Surrogate-model predictions

I-42d zinc germanium arsenide (101) on top of Pm-3m strontium zirconate (110) / estimated r²SCAN+rVV10 / work of separation W_sep 0.83 J m-2
P4/mbm Mo3B2(100) on top of I4/mmm Mn2Au(110) / estimated r²SCAN+rVV10 / work of separation W_sep 3.56 J m-2
Pnma bismuth trifluoride (100) on top of F-43m copper(I) iodide (111)B / estimated r²SCAN+rVV10 / work of separation W_sep 0.35 J m-2
ruthenium aluminide (110) in contact with gallium nitride (10−10) / estimated r²SCAN+rVV10 (remark: this method failed its lab check) / work of separation W_sep 2.41 J m-2